# Machine-learning estimates for materials that may not exist

[ML-r2SCAN] monoclinic Ga9Ni2Sr (space group #8): interband part of Im ε(ω) at a photon energy of 5 eV = 6.41
[ML-r2SCAN] Zr2GeCa (space group R3m): interband part of Im ε(ω) at a photon energy of 5 eV = 7.29
[ML-r2SCAN] hexagonal Sn6CaCu2 (space group #191): interband part of Im ε(ω) at a photon energy of 5 eV = 4.56
[ML-r2SCAN] trigonal Ga8LaCa7Sr21Ba3 (space group #156): interband part of Im ε(ω) at a photon energy of 5 eV = 2.48
[ML-r2SCAN] hexagonal NbCdBa2O6 (space group #189): interband part of Im ε(ω) at a photon energy of 5 eV = 1.26
[ML-r2SCAN] tetragonal Y16Cu43B7Pd9 (space group #123): interband part of Im ε(ω) at a photon energy of 5 eV = 6.59
[ML-r2SCAN] TmPt3 (space group Pm-3m): interband part of Im ε(ω) at a photon energy of 5 eV = 10.3
[ML-r²SCAN+rVV10] monoclinic Bi6ZnBa2 (space group #12): interband part of Im ε(ω) at a photon energy of 5 eV = 5.42
[ML-r2SCAN] ScAl2Ge2 (space group Cmcm): interband part of Im ε(ω) at a photon energy of 5 eV = 7.72
[ML-r2SCAN] tetragonal Nb5S4 (space group #87): interband part of Im ε(ω) at a photon energy of 5 eV = 8.27
[ML-r2SCAN] tetragonal AuRh2Ge2 (space group #127): interband part of Im ε(ω) at a photon energy of 5 eV = 10.8
[ML-r2SCAN] hexagonal NiScTe (space group #194): interband part of Im ε(ω) at a photon energy of 5 eV = 8.43
[ML-r2SCAN] EuMgPd17 (space group R3m): interband part of Im ε(ω) at a photon energy of 5 eV = 5.47
[ML-r²SCAN+rVV10] monoclinic Pb2K5Te5 (space group #12): interband part of Im ε(ω) at a photon energy of 5 eV = 5.76
[ML-r2SCAN] tetragonal AlGaRu2Si (space group #107): interband part of Im ε(ω) at a photon energy of 5 eV = 13.9
[ML-r2SCAN] monoclinic Sn2La5 (space group #15): interband part of Im ε(ω) at a photon energy of 5 eV = 6.56
[ML-r2SCAN] cubic SnRh2Sc (space group #225): interband part of Im ε(ω) at a photon energy of 5 eV = 12.4
[ML-r2SCAN] Mg3ZrSi4Ru8 (space group Cmcm): interband part of Im ε(ω) at a photon energy of 5 eV = 9.2
[ML-r2SCAN] orthorhombic Co2Er5LaSi5 (space group #65): interband part of Im ε(ω) at a photon energy of 5 eV = 9.0
[ML-r²SCAN+rVV10] Sc3Po2 (space group R-3m): interband part of Im ε(ω) at a photon energy of 5 eV = 8.9
[ML-r²SCAN+rVV10] hexagonal ZrNiS3 (space group #194): interband part of Im ε(ω) at a photon energy of 5 eV = 7.17
[ML-r2SCAN] rhombohedral GaCu5 (space group #155): interband part of Im ε(ω) at a photon energy of 5 eV = 6.87
[ML-r2SCAN] rhombohedral Sn6Ag4Mg17YLa2 (space group #160): interband part of Im ε(ω) at a photon energy of 5 eV = 3.75
[ML-r2SCAN] hexagonal Co3Mg (space group #194): interband part of Im ε(ω) at a photon energy of 5 eV = 4.90
[ML-r2SCAN] orthorhombic Sn2Ti5Sb2 (space group #64): interband part of Im ε(ω) at a photon energy of 5 eV = 11.0
[ML-r2SCAN] orthorhombic Sr2As4Al3 (space group #69): interband part of Im ε(ω) at a photon energy of 5 eV = 10.7
[ML-r2SCAN] ThBeNi4H7 (space group F-43m): interband part of Im ε(ω) at a photon energy of 5 eV = 6.11
[ML-r2SCAN] tetragonal Ni15Zn3Al2Ca15 (space group #123): interband part of Im ε(ω) at a photon energy of 5 eV = 3.49
[ML-r2SCAN] tetragonal Rh9NiY2 (space group #123): interband part of Im ε(ω) at a photon energy of 5 eV = 7.94
[ML-r2SCAN] monoclinic PdPt5Mg6 (space group #10): interband part of Im ε(ω) at a photon energy of 5 eV = 4.95
[ML-r2SCAN] orthorhombic PdNi3Y4 (space group #47): interband part of Im ε(ω) at a photon energy of 5 eV = 8.7
[ML-r2SCAN] Ti5N4O (space group P-62m): interband part of Im ε(ω) at a photon energy of 5 eV = 6.94